Learned estimates of DFT results for possibly hypothetical materials (not first-principles results).

Crystal	Symmetry	System	Theory	Result
Zn2TiSnO6(011) slab	P21/c	-	ML-r2SCAN meta-GGA	surface energy 1.28 J m-2
Mg3Au4In	P4/mmm	(111) surface	ML-r2SCAN meta-GGA	work function φ 4.16 eV